Surrogate-model predictions

bixbyite Y2O3, Na in interstitial configuration with charge +1 by surrogate r2SCAN → long-range migration barrier 1.43 eV
zinc-blende ZnS, nearest-neighbour pair of Ag on the Zn sublattice and the Nb_Zn substitutional defect by ML-HSE06 → pair binding energy at total charge +1 0.18 eV
GaAs, interstitial F atom [+1], zinc-blende by ML-estimated r2SCAN → hopping barrier for long-range diffusion 1.24 eV
ZnSe, Se-site S with an adjacent Se vacancy carrying total charge 0, zinc-blende by ML-predicted r2SCAN → kinetic barrier to long-range diffusion 2.2 eV
monoclinic HfO2, 1NN complex of Re substituting for Hf with the Cu_i defect by ML-estimated HSE06 → stabilization energy of the pair in Re_Hf(+2) + Cu_i(+2) → Re_Hf–Cu_i(+4) -0.58 eV
zinc-blende CdTe (space group F-43m), Te_i interstitial beside Zn replacing a Cd atom by ML-predicted HSE06 (remark: shallow levels aren't counted) → +1/0 transition level relative to the CBM (downward) 1.27 eV
4H-SiC, nearest-neighbor pair of a Li interstitial and Ti in place of one Si atom by estimated HSE06 (remark: shallow levels aren't counted) → ε(+1/0) measured down from the conduction band edge 0.78 eV
MgO (space group Fm-3m), As on Mg's site next to Mn on Mg's site by surrogate HSE06 (remark: shallow levels aren't counted) → ε(0/-1) above the valence band maximum 4.87 eV
β-Ga2O3, Ta on Ga's site next to interstitial Na by ML-estimated HSE06 → energy released by the reaction Ta_Ga(+1) + Na_i(+1) → Ta_Ga–Na_i(+2) -0.33 eV
orthorhombic YF3, +2 state of Co on interstitial sites by ML-predicted HSE06 → activation energy for migration 1.68 eV
diamond, Cu interstitial adjacent to O at a site normally held by C by surrogate HSE06 → binding energy of the pair in charge state -1 4.29 eV
hexagonal La2O3 (space group P-3m1), Sn_La-Be_i complex by estimated HSE06 → binding energy (positive if they attract) (Sn_La(+1) + Be_i(+2) → Sn_La–Be_i(+3)) 0.34 eV